Estimates, from a fitted model

compound | ML-estimated coefficient of thermal conductivity [W/(cm K)]
K3GdBr6 | 0.0084
Na2NiSb2 | 0.0159
Cr3NiS6 | 0.0255
SrCu4Sn2 | 0.238
TeCl2 | 0.0122
BaCuO2 | 0.0277
SiC0.99Li0.01 | 2.16
GdTe2 | 0.152